Output of a DFT surrogate for real and hypothetical materials (not first-principles results)

Crystal; Functional; Remark; Work of separation [J/m²]
SrSe(100) deposited on LiF(100); ML-r2SCAN+rVV10; this method failed a lab check; 0.31